Calculated results with some random noise added

Within approximate HSE06, the Ti_Hf-Y_Hf pair in polar orthorhombic HfO2 is found to have a -1/-2 level relative to the VBM of 3.99 eV. Migration of interstitial Cl in ZnSe (space group F-43m) (zinc-blende, charge +1) was studied in approximate r2SCAN, where its migration enthalpy (in all three dimensions) equals 0.01 eV. Substitutional C on the Ga site immediately neighbouring one In atom in place of a host Ga atom in wurtzite GaN was studied in approximate HSE06, where its +2/+1 ionization level above the VBM equals 0.74 eV. Within approximate HSE06, the Ga_Si-Na_i complex in c-Si is found to have a pair binding energy for a Fermi level at mid-gap of 0.33 eV. Interstitial K atoms with charge +1 in Si3N4 (β-phase) was studied in approximate r2SCAN, where its diffusion barrier (along [0 0 1]) equals 0.4 eV. S occupying one P site and the P monovacancy on neighbouring sites in zinc-blende InP was studied in approximate HSE06, where its energy released by the reaction S_P(+1) + v_P(+1) → S_P–v_P(+2) equals -0.36 eV. Ga on Zn's site next to interstitial H in crystalline InGaZnO4, with Ga and Zn ordered in rows was studied in approximate HSE06, where its pair binding energy at total charge +2 equals -0.41 eV. Within approximate HSE06, the Sr_Zr-V_O pair in baddeleyite (ZrO2) is found to have a E(-1/-2) − E_VBM of 4.42 eV. Within approximate HSE06, diffusing Ti interstitials, q = +2 in MgO (rock-salt, unpaired electrons: 2) (remark: In r2SCAN a form with the displaced host atom further from the guest, or the host further rearranged, lies up to 0.2 eV below the lowest compact form) is found to have a migration barrier (in all three dimensions) of 1.1 eV. Within approximate HSE06, one Ge atom in place of a host Al atom paired with substitutional O on the N site at nearest-neighbour distance in w-AlN is found to have a pair binding energy for a Fermi level at the conduction band's bottom of 2.08 eV. The nearest-neighbour pair of one Ge atom in place of a host C atom and a single H interstitial in diamond was studied in approximate HSE06 (remark: Ge_C–H_i(0) is lower with its parts further apart), where its neutral-state association energy equals -0.14 eV. A complex of beryllium at a boron site and a V_B vacancy in zinc-blende BAs was studied in approximate HSE06, where its E(0/-1) − E_VBM equals 0.13 eV. Within approximate HSE06, a zinc vacancy beside a Cl_S substitution in zinc-blende ZnS is found to have a binding energy (positive if they attract) (between neutral defects) of 3.62 eV. F on the C site paired with a P_C substitution in 4H-SiC was studied in approximate HSE06, where its binding energy for F_C(0) + P_C(+1) → F_C–P_C(+1) equals 0.49 eV. Sulfur migration by the interstitial mechanism in HfZrO4 (space group Pc) (ordered ferroelectric, charge +2) was studied in approximate r2SCAN, where its migration barrier (along [1 0 0]) equals 1.77 eV. Mg on Ga's site next to Zn on Ga's site in monoclinic Ga2O3 was studied in approximate HSE06 (remark: the host may rearrange around Mg_Ga–Zn_Ga(+1)), where its Fermi-level-dependent binding energy at the host's own trapped hole's level equals 0.37 eV. Substitutional Ga on the Ni sublattice diffusing with a Ni vacancy in NiSi (orthorhombic) was studied in approximate r2SCAN, where its migration barrier (along [0 1 0]) equals 2.55 eV. A complex of substitutional Zn on the Al sublattice and a Zn atom occupying an Al site in α-Al2O3 was studied in approximate HSE06, where its +1/0 thermodynamic level below the CBM equals 7.7 eV. Mobile interstitial Mo [+4] in TiO2 (anatase) was studied in approximate HSE06 (remark: If the spin changes on the way, to 2 unpaired electrons, the barrier in r2SCAN could be as low as 1.45 eV; If the spin changes on the way, to 2 unpaired electrons, the barrier in HSE06 could be as low as 1.45 eV), where its migration barrier (in all three dimensions) equals 1.81 eV. Within approximate HSE06, the Ge-on-Si substitution paired with Hf on the Si sublattice at nearest-neighbour distance in α-quartz SiO2 is found to have an energy of the 0/-1 transition above the valence band top of 6.71 eV. Interstitial Ta atoms carrying total charge 0 in WS2 (space group P63/mmc) (bulk 2H, unpaired electrons: 5) was studied in approximate r2SCAN (remark: If the spin changes on the way, to 1 unpaired electrons, the barrier in r2SCAN could be as low as 1.19 eV; If the spin changes on the way, to 1 unpaired electrons, the barrier in HSE06 could be as low as 1.63 eV; If the spin changes on the way, to 3 unpaired electrons, the barrier in r2SCAN could be as low as 1.25 eV; If the spin changes on the way, to 3 unpaired electrons, the barrier in HSE06 could be as low as 1.65 eV), where its diffusion barrier (within the (0 0 1) plane) equals 1.68 eV. Nb on the Mo site next to substitutional Se on the S sublattice in 2H-MoS2 (space group P63/mmc) was studied in approximate HSE06, where its binding energy of the -1 complex equals 0.24 eV. The Na_Zn substitutional defect as a nearest neighbour of interstitial Li in wurtzite ZnO was studied in approximate HSE06 (remark: a level of Na_Zn may be missing), where its binding energy associated with Na_Zn(-1) + Li_i(+1) → Na_Zn–Li_i(0) equals 0.95 eV. Within approximate r2SCAN, the +3 state of the interstitial Fe atom in In2O3 (space group Ia-3) (bixbyite, unpaired electrons: 5) is found to have a migration barrier (in all three dimensions) of 0.85 eV. Within approximate HSE06, the first-neighbour pair formed by a single Zn atom replacing Ga and substitutional O on the P site in zinc-blende GaP is found to have a binding energy (positive if they attract) (O_P(-1) + Zn_Ga(-1) → O_P–Zn_Ga(-2)) of -0.17 eV. The C_N-V_B complex in bulk hexagonal BN was studied in approximate HSE06 (remark: C_N–v_B can rearrange into a lower defect; v_B can rearrange into a lower defect), where its association energy for C_N(0) + v_B(-1) → C_N–v_B(-1) equals 1.08 eV. Within approximate HSE06, a complex of In on the Ga site and a Ga vacancy in cubic GaAs (remark: In_Ga–v_Ga can rearrange into a lower defect; v_Ga can rearrange into a lower defect) is found to have a binding energy with the Fermi level at the conduction band's bottom of -0.06 eV.